Machine-learning estimates, not calculations

* Pm-3n Nb3Au(100) on P63/mmc LiO(0001): surrogate r2SCAN+rVV10 (remark: this method failed a lab check: work of separation) work of separation W_sep 7.11 J/m2
* Im-3m Li(111) on P4/nmm LaOBr(001): surrogate r2SCAN+rVV10 (remark: this method failed a lab check: work of separation) work of separation W_sep 0.35 J/m2
* hexagonal Tc (0001)/rhombohedral KLaTe₂ (0001) interface: surrogate r2SCAN+rVV10 (remark: this method failed a lab check: work of separation) work of separation W_sep 0.37 J/m2
* orthorhombic PtSi (100)/cubic GaSb (100) interface: surrogate r2SCAN+rVV10 (remark: this method failed a lab check: work of separation) work of separation W_sep 1.9 J/m2
* Zn (0001) on anatase-structured TiO₂ (101): surrogate r2SCAN+rVV10 (remark: this method failed a lab check: a work of adhesion's change between two substrates) work of separation W_sep 0.57 J/m2
* hexagonal Zr₅Si₃ (10-10)/cubic TiIr₃ (110) interface: surrogate r2SCAN+rVV10 work of separation W_sep 5.76 J/m2
* monoclinic Pt₃Si (10-1)/orthorhombic CaTiO₃ (001) interface: surrogate r2SCAN+rVV10 (remark: this method failed a lab check: work of separation) work of separation W_sep 1.59 J/m2
* rhombohedral ZnTiO₃ (10-14)/rhombohedral GaF₃ (10-14) interface: surrogate r2SCAN+rVV10 work of separation W_sep 1.72 J/m2
* monoclinic Y₂Si₂O₇ (110)/rhombohedral NdAlO₃ (01-12) interface: surrogate r2SCAN+rVV10 work of separation W_sep 2.03 J/m2
* P63/mmc PdTe(10-10) on P63/mmc PtSb(10-10): surrogate r2SCAN+rVV10 work of separation W_sep 1.48 J/m2
* cubic KCl (110)/tetragonal Ba₃In₂O₆ (001) interface: surrogate r2SCAN+rVV10 work of separation W_sep 0.45 J/m2
* tetragonal Ta₂Si (101)/emplectite BiCuS₂ (001) interface: surrogate r2SCAN+rVV10 (remark: this method failed a lab check: work of separation) work of separation W_sep 2.59 J/m2
* orthorhombic CoGe₂ (201)/trigonal GeO₂ (10-10) interface: surrogate r2SCAN+rVV10 (remark: this method failed a lab check: work of separation) work of separation W_sep 2 J/m2
* bcc Mo (110)/hexagonal Nb₂GaC (10-10) interface: surrogate r2SCAN+rVV10 work of separation W_sep 3.14 J/m2
* P42/mnm MoO2(100) on Cmc21 Si2N2O(100): surrogate r2SCAN+rVV10 (remark: this method failed a lab check: work of separation) work of separation W_sep 3.59 J/m2
* L12 NbRh₃ (111)/cubic LaRh₂ (111) interface: surrogate r2SCAN+rVV10 work of separation W_sep 3.43 J/m2
* C15 YPt₂ (100)/tetragonal Si₃Ge (112) [diamond structure (110)] interface: surrogate r2SCAN+rVV10 (remark: this method failed a lab check: work of separation) work of separation W_sep 3.04 J/m2
* rock-salt KH (100)/scheelite-type SrZnF₄ (001) interface: surrogate r2SCAN+rVV10 work of separation W_sep 0.55 J/m2
* orthorhombic Fe₃Al₂Si₄ (001)/orthorhombic V₃B₄ (112) interface: surrogate r2SCAN+rVV10 work of separation W_sep 3.83 J/m2
* hexagonal NbN (10-10)/cubic TiCoSb (110) interface: surrogate r2SCAN+rVV10 (remark: this method failed a lab check: work of separation) work of separation W_sep 1.9 J/m2
* Pm-3n Mo3Si(111) on Fm-3m Rb2PtCl6(111): surrogate r2SCAN+rVV10 (remark: this method failed a lab check: work of separation) work of separation W_sep 1.64 J/m2
* trigonal SrMg₂N₂ (0001)/cubic ZnSe₂ (110) interface: surrogate r2SCAN+rVV10 work of separation W_sep 1.2 J/m2
* orthorhombic PtGeSe (010)/SnSe (010) (Cmcm) interface: surrogate r2SCAN+rVV10 work of separation W_sep 0.46 J/m2
* zinc-blende ZnTe (110)/orthorhombic GeS (100) interface: surrogate r2SCAN+rVV10 work of separation W_sep 0.27 J/m2